Learned estimates of DFT results for possibly hypothetical materials (not calculations)

Calculations on orthorhombic Sr₂Y₂O₅ [I2₁2₁2₁] with ML-DFT-HSE06 yield a predicted E_gap of 4.89 eV.

With ML-DFT-HSE06, we obtain for tetragonal LiSrCl₃ [P4₂/m] a predicted E_gap of 6.84 eV.

With ML-DFT-HSE06, we obtain for Ca(BF4)2 [R-3] a predicted E_gap of 10.30 eV.

With ML-DFT-HSE06, we obtain for tetragonal Ga₂CoF₆ [P4₂/mnm] a predicted E_gap of 3.95 eV.

Calculations on monoclinic CsKSb₂TeSe₃ [C2] with ML-DFT-HSE06 yield a predicted E_gap of 1.74 eV.

Calculations on monoclinic AuPt₂RhS₂ [C2/m] with ML-DFT-HSE06 yield a predicted E_gap of 0.00 eV.

Calculations on monoclinic Ti₃V₂O₁₁ [C2/c] with ML-GW (G₀W₀@r2SCAN) yield a predicted E_gap of 3.32 eV.

Calculations on ZrMo2O7 [P21] with ML-HSE06 with spin-orbit coupling yield a predicted E_gap of 0.94 eV.

Calculations on monoclinic La₂ScTiS₆ [P2₁/c] with ML-DD-r2SCANH with spin-orbit coupling yield a predicted E_gap of 1.54 eV.

Calculations on tetragonal Ba₂₄GaV₇O₄₀ [I-4m2] with ML-DFT-HSE06 yield a predicted E_gap of 2.07 eV.

Calculations on cubic Sr₁₆Al₂₄PO₄₈Se₃ [F-43m] with ML-DFT-HSE06 yield a predicted E_gap of 0.20 eV.

With ML-DFT-HSE06, we obtain for trigonal K₂NpMoO₆ [P3] a predicted E_gap of 1.83 eV.

Calculations on orthorhombic Sr₂MnCdFe₄O₁₆ [Pmn2₁] with ML-DFT-HSE06 yield a predicted E_gap of 1.66 eV.

With ML-DFT-HSE06, we obtain for orthorhombic FeCd₁₅Se₁₆ [C222₁] a predicted E_gap of 1.32 eV.

With ML-DFT-HSE06, we obtain for monoclinic Eu₂CrH₇ [C2/c] a predicted E_gap of 1.37 eV.

Calculations on Ba7SrSn4V4O24 [I-42m] with ML-DFT-HSE06 yield a predicted E_gap of 2.68 eV.